crystal; symmetry; theory; estimated volume deformation potential of the minimum direct band gap [eV]
Rb2HfO3; Cmcm; ML-r2SCAN+rVV10; -3.83
Ac2NiPtO6; C2/m; ML-r2SCAN+U; -3.32